Machine-learning estimates, not calculations

- 3C-carborundum (F-43m, cubic), Ni incorporated on the C sublattice neighboring B incorporated on the C sublattice: ML-HSE06 pair binding energy for (B_C–Ni_C)^{2-} from B_C^{-} + Ni_C^{-} (positive if bound) -0.05 eV